Surrogate-model predictions

Sr(10-11) [P63/mmc]/Gd2BiO2(001) [I4/mmm] interface
functional: estimated r²SCAN+rVV10
work per unit area to separate the interface into two free surfaces: 2.07 J m⁻²

HfSi(001) [Pnma]/FePt(001) [P4/mmm] interface
functional: estimated r²SCAN+rVV10
work per unit area to separate the interface into two free surfaces: 3.78 J m⁻²